Calculated results with some random noise added

* In0.5Ga0.5As, with In and Ga in alternate (001) planes (the real alloy is mostly random), interstitial Ag carrying total charge +1: approximate r2SCAN kinetic barrier to long-range diffusion (in all three dimensions) 0.08 eV
* ZnS, Ga on the Zn site paired with a Zn vacancy, q = -1, zinc-blende: approximate r2SCAN long-range migration barrier (in all three dimensions) 1.94 eV